# Approximate values from a learned model for known or invented materials (not calculations)

[ML-r²SCAN] hexagonal Zr (zirconium) (space group P6/mmm), Si at infinite dilution: enthalpy of dissolution of the solute from its elemental form = -0.95 eV
[ML-r²SCAN] Mo (space group P63/mmc), dilute In solute: enthalpy of dissolution of the solute from its elemental form = 0.86 eV
[ML-r²SCAN] bct indium, Ta at infinite dilution: enthalpy of dissolution of the solute from its elemental form = 1.89 eV
[ML-r²SCAN] hexagonal Hf (hafnium) (space group P6/mmm), Cu at infinite dilution: enthalpy of dissolution of the solute from its elemental form = 0.66 eV
[ML-r²SCAN] face-centered cubic rhodium metal, Pt at infinite dilution: enthalpy of dissolution of the solute from its elemental form = -0.08 eV
[ML-r²SCAN] hexagonal Ru (ruthenium) (space group P63/mmc), Co at infinite dilution: enthalpy of dissolution of the solute from its elemental form = 0.57 eV
[ML-r²SCAN] hexagonal Ni (nickel) (space group P63/mmc), Zr at infinite dilution: enthalpy of dissolution of the solute from its elemental form = -0.73 eV